Machine-learning estimates, not calculations

estimated hybrid DFT (HSE06) gives an interstitial H atom next to Hf-site Re (H_i–Re_Hf) in baddeleyite-type hafnium oxide (remark: shallow levels aren't counted) a (3+/2+) triple donor level above the valence band of 2.35 eV.